Q: What does ML-r2SCAN+rVV10 give for the RuAl(110)–scheelite-structured HfGeO<sub>4</sub>(001) interface?
A: The interfacial distance is 1.56 Å.

Q: What does ML-r2SCAN+rVV10 give for the TiN(001)–HfO<sub>2</sub>(001) (baddeleyite type) interface?
A: The interfacial distance is 1.93 Å.

Task: estimate the ML-r2SCAN+rVV10 result for the AgMg(110)–SrO-terminated cubic perovskite-structured SrTiO<sub>3</sub>(001) interface.
Answer: interfacial distance 2.59 Å

Task: estimate the ML-r2SCAN+rVV10 result for the Ta(110)–fluorite-structured CoSi<sub>2</sub>(111) interface.
Answer: interfacial distance 1.96 Å

Task: estimate the ML-r2SCAN+rVV10 result for the Sb(0001)–scheelite-structured BaWO<sub>4</sub>(101) interface.
Answer: interfacial distance 3.09 Å

Task: estimate the ML-r2SCAN+rVV10 result for the Zr(0001)–rock salt-structured TiN(110) interface.
Answer: interfacial distance 1.91 Å

Task: estimate the ML-r2SCAN+rVV10 result for the Pd(001)–MnP-structured PtSi(011) interface.
Answer: interfacial distance 1.46 Å

Task: estimate the ML-r2SCAN+rVV10 result for Re(0001) on SrO(001) (rock salt structure).
Answer: interfacial distance 2.57 Å

Task: estimate the ML-r2SCAN+rVV10 result for the NiAl(110)–TiSi<sub>2</sub>(111) (C54 type) interface.
Answer: interfacial distance 1.55 Å

Task: estimate the ML-r2SCAN+rVV10 result for the TiN(001)–scheelite-structured CaMoO<sub>4</sub>(001) interface.
Answer: interfacial distance 2.10 Å

Q: What does ML-r2SCAN+rVV10 give for the Mo(110)–BaO-terminated cubic perovskite-structured BaZrO<sub>3</sub>(001) interface?
A: The interfacial distance is 2.49 Å.

Task: estimate the ML-r2SCAN+rVV10 result for the Tl(0001)–Sr-terminated orthorhombic perovskite-structured SrZrO<sub>3</sub>(010) interface.
Answer: interfacial distance 2.91 Å

Q: What does ML-r2SCAN+rVV10 give for the NiAl(110)–TiO<sub>2</sub>(110) (rutile type) interface?
A: The interfacial distance is 1.62 Å.

Q: What does ML-r2SCAN+rVV10 give for the Ta(110)–Pb-terminated tetragonal perovskite-structured PbTiO<sub>3</sub>(100) interface?
A: The interfacial distance is 2.24 Å.

Task: estimate the ML-r2SCAN+rVV10 result for the In(101)–ThH2-structured Pt<sub>2</sub>Si(112) interface.
Answer: interfacial distance 2.22 Å

Q: What does ML-r2SCAN+rVV10 give for the Sc(0001)–fluorite-structured NiSi<sub>2</sub>(111) interface?
A: The interfacial distance is 1.86 Å.

Task: estimate the ML-r2SCAN+rVV10 result for the Y(0001)–N-terminated ε-Fe2N-structured Ta<sub>2</sub>N(11−21) interface.
Answer: interfacial distance 1.38 Å

Q: What does ML-r2SCAN+rVV10 give for the Mg(0001)–rhombohedral oxyfluoride-structured YOF(0001) interface?
A: The interfacial distance is 2.29 Å.

Q: What does ML-r2SCAN+rVV10 give for the Cu<sub>3</sub>Au(111)–C49-structured HfSi<sub>2</sub>(101) interface?
A: The interfacial distance is 1.68 Å.

Q: What does ML-r2SCAN+rVV10 give for the Rh(001)–anti-CdI2-structured Ta<sub>2</sub>C(01−11) interface?
A: The interfacial distance is 1.97 Å.

Q: What does ML-r2SCAN+rVV10 give for the RuAl(110)–Ti-terminated 211 MAX-structured Ti<sub>2</sub>AlN(0001) interface?
A: The interfacial distance is 2.25 Å.

Q: What does ML-r2SCAN+rVV10 give for the Li(110)–lithiophosphate-structured Li<sub>3</sub>PO<sub>4</sub>(110) interface?
A: The interfacial distance is 1.99 Å.

Task: estimate the ML-r2SCAN+rVV10 result for the Zn(0001)–FeSi-structured RhSi(001) interface.
Answer: interfacial distance 2.05 Å

Q: What does ML-r2SCAN+rVV10 give for Rh(111) on LaScO3(010) (orthorhombic perovskite structure)?
A: The interfacial distance is 2.03 Å.

Task: estimate the ML-r2SCAN+rVV10 result for Cr(110) on Mo2N(101) (anti-anatase structure).
Answer: interfacial distance 1.36 Å

Task: estimate the ML-r2SCAN+rVV10 result for the Pt(111)–rock salt-structured NaCl(110) interface.
Answer: interfacial distance 2.61 Å

Task: estimate the ML-r2SCAN+rVV10 result for the Sr(111)–B-type pentoxide-structured Nb<sub>2</sub>O<sub>5</sub>(111) interface.
Answer: interfacial distance 1.01 Å

Q: What does ML-r2SCAN+rVV10 give for the Hf(0001)–Al-terminated aluminium diboride-structured AlB<sub>2</sub>(0001) interface?
A: The interfacial distance is 2.03 Å.

Q: What does ML-r2SCAN+rVV10 give for the Re(0001)–SiO<sub>2</sub>(100) (rutile type) interface?
A: The interfacial distance is 2.43 Å.

Task: estimate the ML-r2SCAN+rVV10 result for Sr(111) on Li-ended LiAlO2(101) (γ-LiAlO2 structure).
Answer: interfacial distance 1.60 Å

Q: What does ML-r2SCAN+rVV10 give for Co(0001) on KTaO3(110) (cubic perovskite structure)?
A: The interfacial distance is 1.45 Å.

Task: estimate the ML-r2SCAN+rVV10 result for Cu(001) on SrMoO4(001) (scheelite structure).
Answer: interfacial distance 1.94 Å